Estimates for ideal, clean interfaces

With ML-predicted r2SCAN+rVV10, we obtain for I4/mmm In(001) on P3221 SiO2(01-11) (remark: this method failed a lab check: work of separation) a work of separation per unit area of 1 J/m^2.